Estimated by a model fitted to DFT

## Fm-3m TaN(100) on P6/mmm ScB2(10-11)
surrogate r²SCAN+rVV10 results
W_sep: 3 J m-2

## SrHg (110) (Pm3̄m)/MnIr (110) (P4/mmm)
surrogate r²SCAN+rVV10 results
W_sep: 2.5 J m-2

## Pnma Ni2Ge(100) on I4/m Zr5Te4(100)
surrogate r²SCAN+rVV10 results
W_sep: 1.2 J m-2

## TiSi (110) (Pnma)/YN (100) (Fm3̄m)
surrogate r²SCAN+rVV10 results
remark: this method failed a lab check: work of separation
W_sep: 1.4 J m-2

## TiGa₃ (001) (I4/mmm)/Cu (100) (Fm3̄m)
surrogate r²SCAN+rVV10 results
W_sep: 3 J m-2

## Pd (111)/TiSi₂ (001) (C49 type)
surrogate r²SCAN+rVV10 results
remark: this method has passed no lab check, and failed one on pairs that react
W_sep: 4.3 J m-2

## Fm-3m GdSb(100) on P6/mmm HfB2(0001)
surrogate r²SCAN+rVV10 results
W_sep: 2.9 J m-2

## P42/mnm RuO2(100) on P6/mmm NbAu2(10-11)
surrogate r²SCAN+rVV10 results
W_sep: 2.7 J m-2

## CuAu (101)/MoN-terminated δ-MoN-type MoN (112̄0)
surrogate r²SCAN+rVV10 results
remark: this method has passed no lab check, and failed one on pairs that react
W_sep: 2.8 J m-2

## Al (111) (Fm3̄m)/Li₂CN₂ (101) (I4/mmm)
surrogate r²SCAN+rVV10 results
remark: this method failed a lab check: work of separation
W_sep: 0.4 J m-2

## TiTc (110) (Pm3̄m)/PbS (100) (Fm3̄m)
surrogate r²SCAN+rVV10 results
remark: this method failed a lab check: work of separation
W_sep: 2.8 J m-2

## ZnTiO₃ (0001) (R3̄)/SiO₂ (101) (P4₁2₁2)
surrogate r²SCAN+rVV10 results
W_sep: 2.1 J m-2